Surrogate-model predictions

formula & theory & remark & work of separation [J/m²] \\
\hline
P63/mmc Re(10-11) on Fd-3m Ge(100) & estimated r2SCAN+rVV10 & this method failed a lab check: work of separation & 3.3 \\